Formula, Symmetry, Theory, Predicted band gap [eV]
LaYGa2O6 (lanthanum yttrium gallium oxide), Imma, ML-DFT-HSE06, 5.12
Ca3VMo3N7 (calcium vanadium molybdenum nitride), Pbam, ML-DFT-HSE06, 0.19